Estimates, from a fitted model

Columns: ML-estimated dielectric constant; ML-estimated θ_D [kelvins]
ErSr2O5 is 15.1 390
Ca2CoGe2O7 (P-421m) is 12.4 360
NiZrTa2O8 is 26.1 480
LaZrNbO6 (Pnma, No. 62) is 38.1 450
ZnH6SO7 is 6.5 390
La6Mg3Si2Ir3O22 is 15.3 420
Gd0.96Ce0.04N is 44.7 430
Sr2CaSi2O7 is 9.5 500
MgRuSeO6 is 11.1 470
V4SnSe8 is 16.3 250
MnZnGa2O6 is 13.8 470
Sc0.36In0.64N is 16.0 430
ZrCuS2 is 19.4 300
SmCo3H6O9 is 12.0 510
Sm2Co9S6Cl6O15 is 7.4 310
ZnS0.9Se0.1 is 8.6 330
DyTiNbS6 is 38.9 300
ZnBr is 7.5 160
TbHS is 16.8 380
NdH5S4 is 10.4 270
Cs3Fe5As6O24 is 9.7 340
YbZnSbO is 23.5 210
Ba1.44Sr0.48Nd0.04Ce0.04MgGe2O7 is 9.5 390
Fe0.558Co0.372O is 17.0 450
Na2YNb4Fe3O17 is 30.6 500
NbTiAlO6 (P42/mnm) is 34.7 740
Ba0.4Sr1.6ZnGe2O7 is 9.0 390
LiBSeF4 is 5.5 240
ordered Cs0.5Na1.5O is 11.5 290
Nd2MnSrO6 is 20.8 410
Li2CrN2O9 is 5.4 320
AgBiMoSO8 is 21.0 270